Neural-network predictions for real and hypothetical materials (not first-principles results).

When Cr2O7Sr3 (No. 139) is calculated with ML-DFT (r2SCAN), the shear modulus is 85 GPa.